Values estimated by a neural network.

ML-r2SCAN+rVV10 with HSE06 band edges predicts that the cubic PbS (100)/rhombohedral AgScO2 (0001) heterojunction has a valence band lineup (PbS measured from AgScO2) of 0.67 eV.

ML-r2SCAN+rVV10 predicts that a neutral Li vacancy in LiCu3Ga4S8 (P-4) (Li-rich) has a ΔE_f of 2.26 eV.

an ML model of a dielectric-dependent hybrid+SOC predicts that the Sr0.5Pb0.5SnO3/LaLuO3 interface, pseudomorphic on Sr0.5Pb0.5Zr0.25Ti0.75O3(001) (remark: this method failed a lab check) has a valence band lineup (Sr0.5Pb0.5SnO3 measured from LaLuO3) of -0.06 eV.

ML-r2SCAN meta-GGA predicts that CaY2Rh3 (P-3m1, trigonal) has a plasma frequency of 4.99 eV.

ML-r2SCAN meta-GGA predicts that Mg9HgB4O16 (P4_2nm, tetragonal) has a modulus of rigidity of 79 GPa.

ML-r2SCAN+rVV10 predicts that Rb2SnTe5 (I4/mcm, tetragonal) has a conduction-band effective mass of 0.33 m_0.

ML-r2SCAN meta-GGA predicts that Ba7Na7Ca7Ga5Ir3Au14 (I-4m2, tetragonal) has a modulus of rigidity of 15.7 GPa.

ML-r2SCAN meta-GGA gives AlGaFeSe2S2 (P2_1/m, monoclinic) a formation energy from the elements of -0.81 eV atom⁻¹.

ML-r2SCAN+rVV10 gives a cubic TiW (111) [bcc (111)]/cubic YIr2 (111) stack, coincidence cell 3 (remark: this method failed a lab check) a work of separation W_sep of 5.43 J m⁻².

ML-r2SCAN+rVV10 gives Ba2CeN2 (C2/m, monoclinic) an estimated bandgap of 0.00 eV.

ML-r2SCAN meta-GGA gives a neutral tellurium-site vacancy in BaLiTe2O7 (Ama2, orthorhombic) (Te-rich conditions) a ΔE_f of 5.86 eV.

ML-r2SCAN meta-GGA predicts that the (001) surface of BaCoSn5Pt7 (P4mm, tetragonal) has a surface energy of 0.77 J m⁻².

ML-r2SCAN+rVV10 gives two-layer NiI2 (remark: this method failed a lab check) an ideal work of separation of 0.228 J m⁻².

ML-HSE06 hybrid DFT predicts that NaLiGa2Se4 (I-4, tetragonal) has an estimated bandgap of 3.00 eV.

ML-r2SCAN meta-GGA predicts that Rh2Ge8Si (C2/m) has a plasma frequency of 2.93 eV.

ML-r2SCAN meta-GGA gives HoSiB6 (Cmce, orthorhombic) a hole effective mass m_p* of 0.66 m_0.

ML-r2SCAN with HSE06 band edges gives Sn on Se's site in Cu2MgSiSeS3 (Cm) (in the growth that favours it most) (remark: further charges may be stable) a formation energy (E_F = E_g/2) of 2.43 eV.

ML-r2SCAN meta-GGA predicts that a neutral germanium-site vacancy in LiCu2Ge (Fm-3m, cubic) (Ge-rich conditions) has a ΔE_f of 1.44 eV.

ML-r2SCAN meta-GGA predicts that Cd4OS3 (Pmn21) has an average lattice thermal conductivity κ_L at 300 K without isotope scattering (Boltzmann transport equation, r2SCAN) of 5.6 W m⁻¹ K⁻¹.

ML-r2SCAN with HSE06 band edges gives nickel replacing magnesium in MgAl2SiN4 (I-42m, tetragonal) (under the most favorable growth conditions for the defect) (remark: further charges may be stable) a formation energy (E_F = E_g/2) of 1.33 eV.

ML-r2SCAN and r2SCAN+rVV10 predicts that Rb2AgBiCl6 (Fm-3m, cubic) has an ε(0) of 10.8.

ML-r2SCAN+rVV10 gives ZnTiO3 (10−14) (ilmenite structure) covered by Ir (001) (remark: this method failed a lab check) a work of separation W_sep of 1.66 J m⁻².

ML-r2SCAN with hybrid band edges predicts that amorphous Zr0.8Nb0.2O2.1 on 4H-SiC (remark: a learned potential made the glass; this method failed a lab check) has an electron injection barrier of -0.01 eV.

ML-r2SCAN+rVV10 with HSE06 band edges gives hexagonal BN (0001) with a monoclinic Ta2Se3 (10-1) overlayer (remark: this method failed a lab check) an electron Schottky barrier of 3.29 eV.

ML-RPBE predicts that the (0001) surface of Sr2Bi12Te7S14 (R-3, rhombohedral) has a RPBE adsorption energy of H of 0.21 eV.

ML-r2SCAN+rVV10 gives Rb2PdSb2 (Cmcm, orthorhombic) a hole effective mass m_p* of 1.44 m_0.

ML-r2SCAN meta-GGA gives a-Te0.59Ge0.26Se0.15 (remark: a learned potential made the glass) a static k value of 21.8.

ML-r2SCAN+rVV10 with HSE06 band edges predicts that the monoclinic NdSe2 (100)/tetragonal AlInP2 (001) [zincblende (100)] heterojunction (remark: 4f levels left out) has a valence band lineup (NdSe2 measured from AlInP2) of -0.09 eV.

ML-HSE06 hybrid DFT predicts that iron replacing zinc in MgZnSeS (R3m, rhombohedral) (remark: further charges may be stable) has a transition level ε(0/1+) measured from the VBM of 0.56 eV.

ML-r2SCAN+rVV10 with HSE06 band edges gives the monoclinic Ag2SiS3 (001)/tetragonal Zr3GeO8 (101) heterojunction a valence band lineup (Ag2SiS3 measured from Zr3GeO8) of 1.95 eV.

ML-r2SCAN with HSE06's shift predicts that amorphous Au71Pb29 oxynitride with 5% N (remark: a learned potential made the glass; this method failed a lab check) has an estimated Tauc optical gap of 2.80 eV.

ML-r2SCAN meta-GGA gives Cs2NbCl5F (Pmn2_1, orthorhombic) an ion-clamped dielectric constant (r²SCAN) of 2.87.